None of the values below was calculated or measured; each is a machine-learned estimate of what the named method would yield. Some random noise has been added.

The short answer is that the ML-estimated HSE06 pair binding energy for neutral defects (> 0 is attractive) for Zr_i–W_i in diamond cubic silicon (Fd-3m) is about 1.2 eV.
ML-estimated r²SCAN puts the minimum segregation energy (interface minus semiconductor interior, at the most favourable site) for the Te_Ge substitutional defect at the interface between Y3Si5 and Ge (100) (remark: an idealized interface) at -4.4 eV.
With exchange and correlation described by ML-estimated HSE06, the E_bind (neutral pair from neutral constituents, > 0 is attractive) for germanium-site manganese adjacent to silicon-site lanthanum in zincblende SiGe (#216, an ordered alloy) is 1.85 eV.
Modelling the Mn–Ta complex (Mn_i–Ta_i) in Ge with ML-estimated HSE06, one finds that the binding energy (positive if they attract) (between neutral defects) is 2.0 eV.
In the ML-estimated r²SCAN description of one hafnium atom in an interstitial position in the interfacial region of ZrVSi/Ge (110) (remark: an idealized interface), the segregation energy (dopant energy at the best interface site minus that inside the semiconductor) is -4.1 eV.
For a system consisting of an interstitial scandium atom at the junction of a-Ta0.6Si0.4O2.3 and Si (100) (remark: an idealized interface; a learned potential made the glass), the ML-estimated r²SCAN solute segregation energy (energy with the dopant at its preferred interface site less that with it in the semiconductor) is -3.2 eV.
Within ML-estimated r²SCAN, the segregation energy per atom (most stable interface position minus a position inside the semiconductor) for the arsenic-on-Si substitution placed at the LaTe-on-SiGe (100) interface (remark: an idealized interface) comes to -0.97 eV.
